Rough figures, taken from calculations and perturbed at random

Task: estimate the approximate HSE06 result for the Mg_Al substitutional defect as a nearest neighbour of the C-on-N substitution in wurtzite AlN.
Answer: neutral complex dissociation energy 0.88 eV

Task: estimate the approximate HSE06 result for the Al_Hf-Ti_Hf pair in polar orthorhombic HfO2 (remark: Al_Hf–Ti_Hf(-8) may not be converged; some electrons of Al_Hf–Ti_Hf(-8) may be the host's own).
Answer: position of the -3/-8 level above the VBM 6.04 eV

Task: estimate the approximate HSE06 result for Be on Ga's site next to Mg on Ga's site in β-Ga2O3 in C2/m.
Answer: depth of the -1/-2 level below the CBM 2.41 eV

Q: What does approximate HSE06 give for a complex of Al at a Hf site and Ta in place of one Hf atom in Hf0.5Zr0.5O2 in hafnia's polar orthorhombic form, with Hf and Zr in alternate (001) planes (remark: some electrons of Al_Hf–Ta_Hf(-4) may be the host's own; Al_Hf–Ta_Hf(-4) may not be converged; some electrons of Al_Hf–Ta_Hf(-5) may be the host's own; Al_Hf–Ta_Hf(-5) may not be converged)?
A: The -4/-5 level relative to the VBM is 5.54 eV.

Q: What does approximate HSE06 give for the nearest-neighbour configuration of Zr at a site normally held by Si and a single O interstitial in quartz (SiO2) in P3221?
A: The binding energy of the -2 complex is 0.99 eV.

Task: estimate the approximate HSE06 result for a single P atom replacing Ge with interstitial H as its nearest neighbour in zinc-blende SiGe (an ordered alloy) (remark: at or just beyond a band edge in HSE06).
Answer: transition level above valence band (+2/0) -0.41 eV

Q: What does approximate HSE06 give for the In_Sn substitutional defect adjacent to a single In atom replacing Sn in rutile SnO2 in P42/mnm?
A: The pair binding energy for a Fermi level at the conduction band's bottom is -0.48 eV.

Q: What does approximate r2SCAN give for interstitial cobalt diffusion in TiO2 in P42/mnm (rutile, charge +3) (remark: 1 of the search's elastic bands or relaxations gave no result, which could hide a lower path; The test that the top is a first-order saddle didn't settle; At the highest saddle the closed shell isn't the lowest electronic state; If the spin changes on the way, to 2 unpaired electrons, the barrier in r2SCAN could be as low as 1.09 eV; If the spin changes on the way, to 2 unpaired electrons, the barrier in HSE06 could be as low as 0.88 eV; If the spin changes on the way, to 4 unpaired electrons, the barrier in r2SCAN in the smaller cell could be as low as 1.37 eV)?
A: The migration barrier (along [0 0 1]) is 2.32 eV.

Task: estimate the approximate r2SCAN result for Bi hopping via vacancies in SiC in F-43m (3C, on Si's site, paired with a vacancy of Si, charge 0, unpaired electrons: 1) (remark: The lowest form's or the saddle's largest moves, in the smaller cell and then in HSE06, add up to over 0.8 Å, so HSE06's value is less sure).
Answer: migration barrier (in all three dimensions) 5.39 eV

Q: What does approximate HSE06 give for one C atom in place of a host O atom as a nearest neighbour of the Al-on-In substitution in bixbyite In2O3?
A: The association energy for Al_In(0) + C_O(+2) → Al_In–C_O(+2) is 1.05 eV.

Q: What does approximate HSE06 give for an empty O lattice site next to one Li atom in place of a host Mg atom in rock-salt MgO?
A: The binding energy (Fermi level at the conduction band's bottom) is -0.16 eV.

Task: estimate the approximate r2SCAN result for interstitial Si atoms carrying total charge +4 in bixbyite Y2O3.
Answer: activation energy for migration (in all three dimensions) 2.94 eV

Task: estimate the approximate HSE06 result for La on Al's site next to interstitial Cu in α-Al2O3 (remark: La_Al–Cu_i(+4) may not be converged).
Answer: transition level above valence band (+4/+3) -0.48 eV

Task: estimate the approximate HSE06 result for the O_i-O_i complex in diamond-cubic Ge in Fd-3m.
Answer: binding energy with the Fermi level at the conduction band's bottom 0.66 eV

Task: estimate the approximate HSE06 result for a vacancy on the Si site beside Zn replacing a Si atom in c-Si.
Answer: reaction energy gain for Zn_Si(-2) + v_Si(0) → Zn_Si–v_Si(-2) 1.93 eV

Q: What does approximate HSE06 give for S on N's site next to Si on Ga's site in alpha-GaN?
A: The neutral-state association energy is -0.54 eV.

Q: What does approximate HSE06 give for the Cl_S-H_i complex in bulk 2H-WS2?
A: The charge-neutral pair binding energy is 1.59 eV.

Task: estimate the approximate HSE06 result for a complex of N at a S site and a H atom at an interstitial site in bulk 2H-MoS2.
Answer: binding energy of the 0 complex 3.2 eV

Task: estimate the approximate r2SCAN result for the +3 state of interstitial N atoms in tetragonal SrTiO3.
Answer: long-range migration barrier (within the (0 0 1) plane) 0.04 eV

Q: What does approximate HSE06 give for tungsten at an indium site next to a F_i interstitial in crystalline InGaZnO4, with Ga and Zn ordered in rows (remark: F_i can rearrange into a lower defect)?
A: The binding energy (positive if they attract) (Fermi level at the conduction band's bottom) is 0.81 eV.

Task: estimate the approximate HSE06 result for P on In's site next to Zn on In's site in zinc-blende InP.
Answer: equilibrium binding energy at mid-gap 0.59 eV

Task: estimate the approximate HSE06 result for a nearest-neighbor pair of a vacant Si site and the N vacancy in orthorhombic Si2N2O (remark: v_N–v_Si(-2) can rearrange into a lower defect; v_N–v_Si can rearrange into a lower defect; v_N(0) can rearrange into a lower defect; v_N can rearrange into a lower defect; the host may rearrange around v_Si(-2); v_Si can rearrange into a lower defect).
Answer: binding energy (positive if they attract) (Fermi level at mid-gap) 5.06 eV

Q: What does approximate HSE06 give for the Be-on-C substitution directly beside C at an interstitial site in C in Fd-3m (remark: Be_C–C_i(0) has rearranged away from the named sites)?
A: The charge transition level (0/-2) below the conduction band minimum is 1.55 eV.

Task: estimate the approximate HSE06 result for the H interstitial paired with B substituting for Be at nearest-neighbour distance in wurtzite BeO.
Answer: stabilization energy of the pair in B_Be(+1) + H_i(+1) → B_Be–H_i(+2) -0.91 eV